Machine-learning estimates, not calculations

Within ML-predicted HSE06, Be on Hf's site next to Zr on Hf's site in monoclinic HfO2 [P21/c] is found to have a binding energy for $\mathrm{Be_{Hf}}^{2-}$ + $\mathrm{Zr_{Hf}}^{0}$ ⇌ ($\mathrm{Be_{Hf}}$-$\mathrm{Zr_{Hf}}$)$^{2-}$ (isolated defects minus complex) of 0.12 eV.
P on Si's site next to interstitial Li in diamond cubic Si [Fd-3m] was studied in surrogate HSE06 (remark: shallow levels aren't counted), where its transition level (2+/0) above E$_{v}$ equals 0.87 eV.
Silicon-vacancy-assisted migration of silicon-site fluorine in 3C-SiC [F$\bar{4}$3m] (q = -1) was studied in ML-predicted r2SCAN, where its migration barrier equals 5.19 eV.